formula  space group  method  interband contribution to ε$_{2}$ at 1.5 eV
calcium palladium germanide (CaPd$_{3}$Ge$_{2}$)  C2/m  ML-DFT (r2SCAN)  22.2
calcium niobium tantalum nitride (Ca$_{4}$NbTa$_{3}$N$_{8}$)  R-3m  ML-DFT (r2SCAN)  1.74